# Output of a DFT surrogate

With ML-r2SCAN+rVV10, we obtain for monoclinic Ac2C2I(11-1) (C2/c) a work function Φ of 2.55 eV.

Calculations on Sc3RuZn2 (P-3m1) with ML-DFT (r2SCAN) yield a formation energy of -0.51 eV atom⁻¹.

With ML-r2SCAN+rVV10, we obtain for orthorhombic CdZn2Se3 (Imm2) a bulk modulus B of 63 GPa.

Calculations on orthorhombic W3Rh2Cu4O15 (I212121) with ML-DFT (r2SCAN) yield an estimated E_g of 0.00 eV.

Calculations on the cubic V3Sb (110)/monoclinic As2Se3 (010) interface, fit 2 with ML-r2SCAN+rVV10 with HSE06 band edges (remark: this method failed a lab check) yield a Schottky barrier to the conduction band of 1.20 eV.

With ML-hybrid DFT (HSE06), we obtain for orthorhombic Hf2Sc4O10 (Pnnm) an optical permittivity ε_opt of 3.63.

With ML-r2SCAN+rVV10, we obtain for rhombohedral NbRb3Te3Se(11-20) (R3m) an ionisation energy of 4.00 eV.

Calculations on a solid solution of technetium in aluminum at a temperature of 500 K with ML-DFT (r2SCAN) yield an intergranular segregation free energy of -0.28 eV.

With ML-HSE06 on a learned potential's paths, we obtain for V_N migration in orthorhombic ordered In0.5Ga0.5N (Pna21) (ion charge: -3, path: the easiest) a diffusion energy barrier of 1.80 eV.

With ML-r2SCAN+rVV10 with HSE06 band edges, we obtain for rhombohedral InGaZnO4 (11-20) with a t-ZrO2 (100) overlayer a valence band offset ΔE_v (positive if lower in InGaZnO4) of -0.58 eV.

With ML-r2SCAN+U, we obtain for triclinic Ni23BO32 (P-1) a CBM effective mass of 3.2 mₑ.

With ML-r2SCAN+rVV10 with HSE06 band edges, we obtain for orthorhombic ScAlN2 (100) [wurtzite (11-20)] with a chalcopyrite CuBS2 (103) overlayer a valence band offset ΔE_v (positive if lower in ScAlN2) of 0.47 eV.

Calculations on tetragonal Be2Sc (I4/mmm) with ML-DFT (r2SCAN) yield a formation energy of -0.06 eV atom⁻¹.

With ML-r2SCAN+rVV10, we obtain for bilayer La2SbBr2 (remark: this method failed a lab check) an ideal work of separation of 0.213 J/m^2.

Calculations on amorphous Si86La14 oxide with an ML model of a learned potential yield a ρ_mass of 2.75 g/cm³.

With ML-DFT (r2SCAN), we obtain for a solid solution of cadmium in copper at a temperature of 900 K an intergranular segregation free energy of -0.49 eV.